# Machine-learning estimates

PtSb (P63/mmc) by ML-r²SCAN → ρ(300 K) 17.1 μΩ cm
HgSb4Sn2Zn (Cm, no. 8) by ML-vdW-DF-cx → estimated E_gap 0.00 eV
Si (111)/TiH2 interface by ML-r2SCAN with HSE06 band edges (remark: this method failed a lab check) → Schottky barrier Φ_n 0.29 eV
CrO3V (P1, no. 1) by ML-r2SCAN+U and HSE06 → static dielectric constant ε_0 12.7
Al3Mg2Se8Tl (R-3m, no. 166) by ML-r²SCAN → elastic shear modulus 25.2 GPa
GeO8V4 (C2/m, no. 12) by ML-r2SCAN+U → m_h 5.2 mₑ
AsBaO6Te (P312, no. 149) by ML-r²SCAN → formation energy per atom -1.69 eV per atom
RbMg3Cd3BF16 (P21/m) by ML-HSE → estimated E_gap 6.55 eV
CrPd2Pt (P4/mmm, no. 123) by ML-r²SCAN → plasma frequency 5.17 eV
Ba2NdAlO6 (C2/m), Co on Ba's site, in the growth that favours it most by ML-r2SCAN with HSE06 band edges (remark: further charges may be stable) → formation energy (E_F = E_g/2) 2.61 eV
SrCa7Mn8O24 (C2) by ML-r2SCAN+U and HSE06 → static dielectric constant ε_0 36.9
La2O3 (lanthanum sesquioxide) (P-3m1, no. 164), H interstitial defect by an ML model of the study of a defect (r2SCAN, against HSE06's band edges, with one trapped carrier's self-interaction removed) (remark: further charges may be stable) → energy of formation of the defect with the Fermi energy at the gap centre, in the growth limit that favours it 1.00 eV